Machine-learning estimates, not calculations

ML-estimated r2SCAN+rVV10 run on Fm-3m ThN(100) on Pnma SrTa2O6(100) (remark: this method failed a lab check: work of separation) finished: work of separation = 1.5 J/m²
ML-estimated r2SCAN+rVV10 run on Pm-3m MgAu(110) on C2/m Sc2Si2O7(010) (remark: this method failed a lab check: work of separation) finished: work of separation = 1.29 J/m²